Machine-learning estimates, not calculations

At the ML-estimated HSE06 level, a complex of boron substituting for carbon and a fluorine interstitial in 4H-SiC shows a pair binding energy at total charge +2 of 2.4 eV. According to surrogate HSE06, Si on Hf's site next to Si on O's site in polar orthorhombic HfO2 has a fixed-charge binding energy for Si_Hf(0) + Si_O(+6) → Si_Hf–Si_O(+6) of 2.59 eV. At the ML-predicted HSE06 level, the V_N-Cr_i pair in wurtzite GaN shows a pair binding energy for a Fermi level at mid-gap of 0.71 eV. According to ML-HSE06, a Li atom at an interstitial site beside Zr on the In site in bixbyite In2O3 in Ia-3 has a complex binding energy with E_F at the host's own trapped hole's level of -0.35 eV. At the ML-HSE06 level, the 1NN complex of one La atom in place of a host Mo atom with a single Hf atom replacing Mo in bulk 2H-MoS2 shows a binding energy of the neutral pair of 0.81 eV. According to estimated HSE06, the C_Zr substitutional defect and one Ta atom in place of a host Hf atom side by side in Hf0.5Zr0.5O2 in hafnia's polar orthorhombic form, with Hf and Zr in alternate (001) planes has a binding energy (positive if they attract) (C_Zr(+2) + Ta_Hf(+1) → C_Zr–Ta_Hf(+3)) of 0.32 eV. At the ML-predicted HSE06 level, the B_W-Ga_W pair in bulk 2H-WS2 shows a binding energy for B_W(0) + Ga_W(0) → B_W–Ga_W(0) of 0.7 eV. According to ML-predicted HSE06, a single La atom replacing Hf paired with one N atom in place of a host O atom at nearest-neighbour distance in HfSiO4 in I41/amd has a binding energy with pair and constituents neutral of 1.66 eV. At the surrogate HSE06 level, a single F atom replacing Sb next to a single Na interstitial in zinc-blende GaSb in F-43m shows a binding energy evaluated at the conduction band's bottom of 1.09 eV. At the estimated HSE06 level, a nearest-neighbor pair of scandium substituting for germanium and sulfur replacing an oxygen atom in quartz-type GeO2 shows a pair binding energy (S_O(+2) + Sc_Ge(+1) + h⁺ → S_O–Sc_Ge(+4)) of 3.69 eV. At the estimated HSE06 level, the nearest-neighbour pair of Sb on the Ga sublattice and Sb substituting for Ga in β-Ga2O3 shows a complex binding energy for total charge +2 of 0.21 eV. According to surrogate HSE06, Sc on Al's site next to interstitial C in wurtzite AlN in P63mc has a defect-pair binding energy for Sc_Al(0) + C_i(-1) → Sc_Al–C_i(-1) of 0.78 eV. At the surrogate HSE06 level, the B_Ge-F_i complex in Ge-I shows an association energy for B_Ge(-1) + F_i(+1) → B_Ge–F_i(0) of 0.72 eV. At the ML-predicted HSE06 level, a single Sb atom replacing Si and one Na atom in an interstitial position side by side in c-Si shows a binding energy when E_F lies at mid-gap of -0.39 eV. At the surrogate HSE06 level, Na on Zn's site next to Ti on Zn's site in wurtzite ZnO in P63mc shows a binding energy for all-neutral constituents of 3.4 eV. At the surrogate HSE06 level, the Cl_O-S_O pair in alpha-Al2O3 shows a stabilization energy of the pair in Cl_O(-1) + S_O(0) → Cl_O–S_O(-1) of 0.64 eV.